Estimates, from a fitted model

For each compound: ML-estimated thermal conductivity k [W/(m K)]; ML-estimated formation enthalpy [eV per atom]; ML-estimated highest phonon frequency [cm^-1]; ML-estimated bulk modulus [GPa]; ML-estimated Debye characteristic temperature [K]
CeFe4P9Si3 = 9 -0.65 529 138 610
YClO3 = 2.5 -1.69 911 53 310
CaBe3O4 = 8 -3.12 992 139 830
V3.99Nb0.01SiSb2 = 3.5 -0.42 409 99 350
Tb2Sb = 7.2 -1.03 163 68 230
Sm0.4La0.6ScO3 = 2.7 -3.90 684 167 510
Hg0.04Mg0.96Te = 3.4 -1.03 278 39.0 190
Tl2PtS2 = 1.4 -0.39 318 39.3 140
TiH2TeO6 = 3.1 -1.74 1948 68 490
Mn3Sn2Se6 = 1.5 -0.63 235 38.3 190
CsC2 [C2/m] = 5.3 0.02 2166 18.9 140
CsAg5S3 = 0.23 -0.39 287 39.2 160
Sc0.08Al0.92N = 14 -1.66 807 195 890
Mg0.02Cd0.98Se = 5.1 -0.74 220 52 180
Ta2MnS6 [C2/m] = 5.0 -1.09 391 45.3 230
Nb1.88V0.12Pt3S8 [Pbam] = 4.0 -0.73 461 30.8 220